Estimated by a model fitted to DFT

{"formula": "Pa-3 PdSb2(100) on P-3m1 PtSe2(0001)", "xc": "ML-estimated r2SCAN+rVV10", "ideal work of separation [J m-2]": 0.42}
{"formula": "P63/mmc Sr(10-11) on P4/nmm TmOI(001)", "xc": "ML-estimated r2SCAN+rVV10", "remark": "this method failed a lab check: work of separation", "ideal work of separation [J m-2]": 0.77}
{"formula": "NbC(100) on AuSn4(010)", "xc": "ML-estimated r2SCAN+rVV10", "ideal work of separation [J m-2]": 1.21}
{"formula": "Ca2GeO4(010) on RuP2(001)", "xc": "ML-estimated r2SCAN+rVV10", "ideal work of separation [J m-2]": 1.39}
{"formula": "P63/m Si3N4(10-10) on F-43m ScAuSn(110)", "xc": "ML-estimated r2SCAN+rVV10", "ideal work of separation [J m-2]": 2.16}
{"formula": "BeTe(110) on K3P(10-10)", "xc": "ML-estimated r2SCAN+rVV10", "ideal work of separation [J m-2]": 0.37}
{"formula": "P63/mmc YSF(10-10) on P-43m Cu3TaSe4(110)", "xc": "ML-estimated r2SCAN+rVV10", "ideal work of separation [J m-2]": 0.5}
{"formula": "InS(101) on AgAlSe2(103)", "xc": "ML-estimated r2SCAN+rVV10", "ideal work of separation [J m-2]": 0.43}
{"formula": "P-6m2 ZrTe(11-20) on P4/nmm Ta2Se(001)", "xc": "ML-estimated r2SCAN+rVV10", "ideal work of separation [J m-2]": 0.59}
{"formula": "TiAl3(101) on BaGeO3(001)", "xc": "ML-estimated r2SCAN+rVV10", "remark": "this method failed a lab check: work of separation", "ideal work of separation [J m-2]": 1.37}
{"formula": "Ba(110) on Pb-ended PbTiO3(100) (tetragonal perovskite structure)", "xc": "ML-estimated r2SCAN+rVV10", "remark": "this method failed a lab check: a work of adhesion's change between two substrates", "ideal work of separation [J m-2]": 0.88}
{"formula": "PdTe(10-10) on SrZnO2(001)", "xc": "ML-estimated r2SCAN+rVV10", "remark": "this method failed a lab check: work of separation", "ideal work of separation [J m-2]": 0.66}
{"formula": "SrMg2N2(0001) on B6O(0001)", "xc": "ML-estimated r2SCAN+rVV10", "ideal work of separation [J m-2]": 1.09}
{"formula": "ScB2(10-11) on BaSiO3(001)", "xc": "ML-estimated r2SCAN+rVV10", "remark": "this method failed a lab check: work of separation", "ideal work of separation [J m-2]": 1.35}
{"formula": "VN(100) on SrAl4O7(001)", "xc": "ML-estimated r2SCAN+rVV10", "remark": "this method failed a lab check: work of separation", "ideal work of separation [J m-2]": 1.46}
{"formula": "Ir2P(100) on Bi2Al4O9(001)", "xc": "ML-estimated r2SCAN+rVV10", "remark": "this method failed a lab check: work of separation", "ideal work of separation [J m-2]": 1.05}
{"formula": "P63/mmc Pm(0001) on P6/mmm CoSn(20-21)", "xc": "ML-estimated r2SCAN+rVV10", "ideal work of separation [J m-2]": 2.84}
{"formula": "interface between Mg(0001) and Sr-terminated SrZrO3(101) (orthorhombic perovskite type)", "xc": "ML-estimated r2SCAN+rVV10", "remark": "this method failed a lab check: a work of adhesion's change between two substrates", "ideal work of separation [J m-2]": 0.72}
{"formula": "NiS(02-21) on TiRu(111)", "xc": "ML-estimated r2SCAN+rVV10", "ideal work of separation [J m-2]": 3.4}
{"formula": "Pt5Se4(001) on HfC(100)", "xc": "ML-estimated r2SCAN+rVV10", "ideal work of separation [J m-2]": 1.56}
{"formula": "InTe(100) on TiO(20-1)", "xc": "ML-estimated r2SCAN+rVV10", "ideal work of separation [J m-2]": 1.48}
{"formula": "NbC(100) on ZrB12(111)", "xc": "ML-estimated r2SCAN+rVV10", "ideal work of separation [J m-2]": 2.96}
{"formula": "KAs(001) on InBr(010)", "xc": "ML-estimated r2SCAN+rVV10", "ideal work of separation [J m-2]": 0.39}
{"formula": "LuPd(110) on ZnCN2(110)", "xc": "ML-estimated r2SCAN+rVV10", "remark": "this method failed a lab check: work of separation", "ideal work of separation [J m-2]": 1.61}